# Surrogate-model predictions (not first-principles results)

compound	symmetry	system	functional	remark	result
LaYRhAl4Si2	Amm2	-	ML-r2SCAN	-	intraband plasma frequency 3.3 eV
glassy SiO₂–La₂O₃ (91.9 mol% SiO₂, 8.1 mol% La₂O₃)	-	-	ML-r2SCAN	a learned potential made the glass	energy of formation (E_form) -3.0 eV/atom
triclinic iron strontium fluoride Fe₃SrF₈	No. 1	-	ML-r2SCAN	without LO-TO splitting	highest-frequency Γ mode without LO–TO splitting 489 cm-1
rhombohedral Ca₅Co₂ICl	No. 160	-	ML-r2SCAN	-	modulus of elasticity in shear 13 GPa
yttrium scandate/YSc₀.₇₅In₀.₂₅O₃ interface, (001) orientation, at the in-plane lattice constant of SrTiO₃	-	-	an ML model of a dielectric-dependent hybrid with spin–orbit coupling	this method failed a lab check	conduction band offset ΔEc (positive if lower in YScO₃) -0.1 eV
cubic indium ruthenium oxide In₂Ru₂O₇	No. 227	ruthenium interstitial, at the allowed chemical potentials that minimize its formation energy	ML-r²SCAN with HSE06 band edges	further charges may be stable	formation energy ΔEf with the Fermi level at the center of the bandgap 3.7 eV
crystalline WZr on amorphous ZrO2	-	-	ML-r2SCAN	a learned potential made the glass; this method failed a lab check	eWF 3.6 eV
rhombohedral Ge₃W₂O₁₂	No. 166	-	ML-r2SCAN	-	electron effective mass 2.3 m_0
U2VS6	P21/c	-	ML-r²SCAN+rVV10	-	E_form -1.5 eV/atom
Sn(100) on AlF3(10−10) (rhombohedral trifluoride structure)	-	-	ML-r²SCAN+rVV10	this method failed a lab check	work of separation W_sep 0.2 J m⁻²
Mg2Cd3TeS4	P1	-	ML-r2SCAN	-	isotropic average of the lattice thermal conductivity tensor at 300 K without isotopic disorder (phonon Boltzmann equation, r2SCAN meta-GGA) 4 W/m-K
orthorhombic BiNb₂O₆F	No. 74	-	ML-r2SCAN	-	optical dielectric constant calculated with r2SCAN 5.8